Machine-learning estimates, not calculations

* h-BN, complex formed by the lithium interstitial and a silicon atom occupying a boron lattice site: ML-DFT-HSE06 (remark: shallow levels aren't counted) E(+/2+) - E_VBM 2.31 eV
* AlN, complex formed by an aluminum vacancy and a silicon atom occupying a nitrogen lattice site: estimated DFT-HSE06 pairing energy (energy released on pairing) for EF = Ev + Eg/2 4.03 eV
* monoclinic HfO2 in P21/c, complex formed by a strontium atom occupying a hafnium lattice site and an aluminum atom occupying a hafnium lattice site: ML-DFT-HSE06 pairing energy (energy released on pairing) for n-type limit, EF = Ec 0.22 eV
* 4H-SiC in P63mc, Te on Si's site next to vanadium (V, which isn't a vacancy) on Si's site: ML-DFT-HSE06 (remark: shallow levels aren't counted) acceptor ionization energy (-/0) 2.73 eV
* 2H-MoS2, complex formed by the hydrogen interstitial and a magnesium atom occupying a molybdenum lattice site: ML-predicted DFT-HSE06 (remark: shallow levels aren't counted) acceptor ionization energy (-/0) 0.16 eV
* Al2O3 in R-3c, migration of the silicon interstitial, corundum, -2 charge state: surrogate DFT-r2SCAN migration barrier 1.78 eV
* wurtzite ZnO in P63mc, Ca on Zn's site next to Se on O's site: ML-predicted DFT-HSE06 pairing energy (energy released on pairing) for neutral pair from neutral constituents -0.27 eV
* ZrHfO4 in Pc, complex formed by the lithium interstitial and a sodium atom occupying a zirconium lattice site, ordered alloy: surrogate DFT-HSE06 pairing energy (energy released on pairing) for neutral pair from neutral constituents 5.07 eV